Source of all values: a machine-learned model estimating the named method's output, not calculations or measurements. Some random noise has been added.

We consider a vacancy whose nearest neighbours include one B in diamond cubic Si (Fd-3m) after capturing an extra Ti atom between lattice sites, for which the ML-HSE06 incremental binding energy (separate cluster and interstitial minus the combined complex, all neutral) is 3.7 eV.
System: one Cu atom in an interstitial position trapped by a vacancy decorated with three In on adjacent substitutional sites in diamond cubic Si (Fd-3m, #227) (remark: all defects neutral); functional: ML-HSE06; binding energy of the added interstitial: about 1.7 eV.
According to ML-HSE06, the interstitial binding energy (relative to the existing neutral cluster and a distant neutral interstitial, positive if bound) for an interstitial Hf atom bound to the vacancy-dopant cluster Te2V in diamond cubic Si (#227) equals 2.4 eV.
Based on ML-HSE06, the binding energy (positive if they attract) (between neutral defects) for the O_i–Ag_i complex in zinc-blende Si0.5Ge0.5 (long-range-ordered alloy) is estimated at about 0.3 eV.
Evaluating the binding energy for neutral pair from neutral constituents (positive = bound) for La on Si's site next to Zn on Ge's site in zinc-blende SiGe (F-43m, an ordered alloy) with ML-HSE06 gives about 1.4 eV.
With ML-HSE06, the binding energy (positive if they attract) (between neutral defects) for W on Si's site next to interstitial Ta in zinc-blende SiGe (F-43m, an ordered alloy) is 2.40 eV.
Within the ML-HSE06 approximation, the association energy (isolated defects minus complex) for neutral defects for a F dopant on a Ge site neighboring a Pd dopant on a Si site in zinc blende Si<sub>0.5</sub>Ge<sub>0.5</sub> (an ordered alloy) takes the value 2.50 eV.
The association energy (neutral pair from neutral constituents, positive = bound) obtained with ML-HSE06 for Pt on Si's site next to interstitial Hf in zinc-blende SiGe (F-43m, an ordered alloy) is about 1.8 eV.
Turning to a nearest-neighbor $\mathrm{Al_{Si}}$–$\mathrm{Mn_{i}}$ pair in zincblende SiGe (ordered alloy structure), the ML-HSE06 binding energy E$_b$ for neutral defects (isolated defects minus complex) amounts to 1.23 eV.
Q: What is the ML-HSE06 association energy (neutral defects, positive if bound) for the copper–fluorine complex (CuGe–FSi) in zinc-blende SiGe (ordered alloy)? A: 1.76 eV.
In the ML-HSE06 description of a substitutional gold impurity next to interstitial lithium in diamond-cubic Ge (Fd-3m), the pairing energy (neutral pair from neutral constituents, isolated defects minus complex) is about 1.3 eV.
Question: For an extra N atom between lattice sites bound to a vacancy decorated with two Bi on adjacent substitutional sites in Ge, what is the trap binding energy (last interstitial only, all species neutral, positive if trapped) in ML-HSE06? Answer: 2.0 eV.
The ML-HSE06 prediction for the interstitial binding energy (relative to the existing neutral cluster and a distant neutral interstitial, positive if bound) of the S_i defect held at a monovacancy with three B substituted in its first shell in Si is 6.0 eV.
Note that the ML-HSE06 neutral-interstitial binding energy for a vacant site bordered by three P in substitutional positions in diamond-cubic Ge (Fd-3m) after capturing one Mn atom in an interstitial position is 3.74 eV.
